Au8Pd3Hf (Fm-3m), neutral Vac_Hf defect, Hf-rich; ML-r2SCAN; unrelaxed formation energy: 2.98 eV
Y2BaO4 (Pnma), neutral Vac_O defect, O-rich; ML-r2SCAN; unrelaxed formation energy: 7.2 eV
IrB (Cmcm), neutral B vacancy, B-rich; ML-r2SCAN; unrelaxed formation energy: 1.02 eV
MoGe2 (P6222), neutral Vac_Mo defect, Mo-rich; ML-r2SCAN; unrelaxed formation energy: 2.01 eV
Y4GeSb2As (P2/m), neutral Vac_Sb defect, Sb-rich; ML-r²SCAN+rVV10; unrelaxed formation energy: 2.99 eV
Pt3Pd4Mg2 (C2/m), neutral Vac_Pt defect, Pt-rich; ML-r2SCAN; unrelaxed formation energy: 1.55 eV
Ti5N6 (P63/mcm), neutral Vac_N defect, N-rich; ML-r2SCAN; unrelaxed formation energy: 3.10 eV
Ba2GaVN4 (Pmn21), neutral N vacancy, N-rich; ML-r2SCAN; unrelaxed formation energy: 3.10 eV
NiCo7Si16 (Fm-3m), neutral Vac_Si defect, Si-rich; ML-r2SCAN; unrelaxed formation energy: 2.57 eV
SnTe2O5 (Pbcn), neutral Vac_Te defect, Te-rich; ML-r²SCAN+U; unrelaxed formation energy: 8.2 eV
MgCu2Al (Fm-3m), neutral Cu vacancy, Cu-rich; ML-r2SCAN; unrelaxed formation energy: 0.54 eV
RuGe2 (I4/mmm), neutral Ru vacancy, Ru-rich; ML-r2SCAN; unrelaxed formation energy: 2.20 eV
Cr2AgS4 (Fd-3m), neutral Vac_Cr defect, Cr-rich; ML-r²SCAN+rVV10; unrelaxed formation energy: 5.6 eV
SnCaTl2O6 (R3), neutral Vac_O defect, O-rich; ML-r2SCAN; unrelaxed formation energy: 3.07 eV
SnYLa2C (P4/mmm), neutral Vac_C defect, C-rich; ML-r2SCAN; unrelaxed formation energy: 1.21 eV
Ni2Sc3B3 (Cmcm), neutral Vac_Sc defect, Sc-rich; ML-r2SCAN; unrelaxed formation energy: 3.77 eV
LaTe2Si2 (I4/mmm), neutral La vacancy, La-rich; ML-r2SCAN; unrelaxed formation energy: 4.30 eV
Ga5Nd3O12 (Ia-3d), neutral Vac_O defect, O-rich; ML-r2SCAN; unrelaxed formation energy: 5.5 eV
SnO2 (Fm-3m), neutral Vac_O defect, O-rich; ML-r2SCAN; unrelaxed formation energy: 4.37 eV
ZrPdIn (Pnma), neutral Zr vacancy, Zr-rich; ML-r2SCAN; unrelaxed formation energy: 2.63 eV
Ga8Ni4Rh (I4/mmm), neutral Vac_Rh defect, Rh-rich; ML-r2SCAN; unrelaxed formation energy: 1.84 eV
Co4GeP3 (P21/m), neutral P vacancy, P-rich; ML-r²SCAN+rVV10; unrelaxed formation energy: 2.71 eV
V2CeO7 (Pa-3), neutral Va_O defect, O-rich; ML-r2SCAN; unrelaxed formation energy: 5.12 eV
Lu6TeO12 (R-3), neutral Vac_Lu defect, Lu-rich; ML-r2SCAN; unrelaxed formation energy: 15.6 eV
BaBi2O6 (P-31m), neutral O vacancy, O-rich; ML-r2SCAN; unrelaxed formation energy: 2.72 eV
SrGe3Sb4 (Pnma), neutral Vac_Sb defect, Sb-rich; ML-r²SCAN+rVV10; unrelaxed formation energy: 1.88 eV
TeSe3 (C2/m), neutral Vac_Se defect, Se-rich; ML-r²SCAN+rVV10; unrelaxed formation energy: 1.11 eV
InAl3Y2Sr12B12O39 (P-1), neutral Vac_B defect, B-rich; ML-r2SCAN; unrelaxed formation energy: 11.0 eV
TiCr2NaSi6 (P-3m1), neutral Vac_Cr defect, Cr-rich; ML-r²SCAN+rVV10; unrelaxed formation energy: 2.52 eV
MnTiCu2 (Fm-3m), neutral Vac_Cu defect, Cu-rich; ML-r2SCAN; unrelaxed formation energy: 1.14 eV
Cd2BiAg3O6 (C2/m), neutral Vac_Bi defect, Bi-rich; ML-r2SCAN; unrelaxed formation energy: 10.2 eV
YBiTe3 (R3m), neutral Vac_Te defect, Te-rich; ML-r²SCAN+rVV10; unrelaxed formation energy: 2.56 eV